Estimated by a model fitted to DFT

ML-predicted r2SCAN+rVV10 predicts that Nb (111) on a WSi₂ (110) substrate has a work of interfacial separation of 4.6 J m-2.
ML-predicted r2SCAN+rVV10 predicts that P6222 NbSi2(10-11) on P63/mmc Ru(0001) has a work of interfacial separation of 4.76 J m-2.
ML-predicted r2SCAN+rVV10 gives Mo₃B₂ (100) on a ScAlN₂ (100) [wurtzite (11-20)] substrate (remark: this method failed a lab check: work of separation) a work of interfacial separation of 2.85 J m-2.
ML-predicted r2SCAN+rVV10 predicts that ZnSe (100) on a LiF (100) substrate has a work of interfacial separation of 0.37 J m-2.